* rhombohedral MgBeC in R3m: ML-r2SCAN meta-GGA estimated energy gap 0.84 eV
* non-crystalline Si–Mg–O–N (29.4 at.% Si, 10.3 at.% Mg, 42.1 at.% O and 18.1 at.% N): ML-r2SCAN meta-GGA (remark: a learned potential made the glass) dielectric constant κ (static) 6.99